Note: every value here is a machine-learned estimate of the named method's result; none was calculated or measured. Some random noise has been added.

The value we adopt for the ML-estimated DFT-r2SCAN segregation energy per atom (most stable interface position minus a position inside the semiconductor) of an extra Ni atom between lattice sites at the junction of PtSn4 and SiGe(001) (remark: an idealized interface) is about -1.27 eV.
According to ML-estimated DFT-r2SCAN, the best-site segregation energy (interface minus semiconductor interior) for the Au interstitial at the interface between NiSi2 and Ge(110) (remark: an idealized interface) equals -1.8 eV.
Going by ML-estimated DFT-r2SCAN, the interface segregation energy (lowest-energy interface site minus semiconductor bulk site) for substitutional B located at the Si(111)/Pd2Ge boundary (remark: an idealized interface) should be -0.5 eV.
Based on ML-estimated DFT-r2SCAN, the solute segregation energy (energy with the dopant at its preferred interface site less that with it in the semiconductor) for a single Zn atom replacing Si where NiSi2 meets Si(110) (remark: an idealized interface) is estimated at -2.3 eV.
Within the ML-estimated DFT-r2SCAN approximation, the interface segregation energy (lowest-energy interface site minus semiconductor bulk site) for Ta0.8Zr0.2O2.4 on SiGe3(001) with an extra N atom between lattice sites at the interface (remark: an idealized interface; a learned potential made the glass) takes the value -1.47 eV.
